Predictions of a model fitted to DFT for known or invented materials

ML-r2SCAN run on Ni4NbMgCa (Pmc21) finished: worst-axis ρ_0λ = 28.5 ×10⁻¹⁶ Ω m²
ML-r2SCAN run on Al2PdSc (Cmcm) finished: square root of the mean-square Fermi velocity = 5.17 ×10⁵ m/s
ML-r2SCAN run on Li2Si7Ge7P17 (C2), temperature: 300 K finished: lattice thermal conductivity at a grain size of 100 nm = 3.67 W/(m K)
ML-r2SCAN run on Li2CS3 (C2/c) finished: density = 1.89 g/cm3